Machine-learning estimates for materials that may not exist (not calculations)

Q: What does ML-r²SCAN give for AgCo3Y2Si4 in P-4m2, no. 115?
A: The interband part of Im ε(ω) at a photon energy of 0.75 eV is 46.4.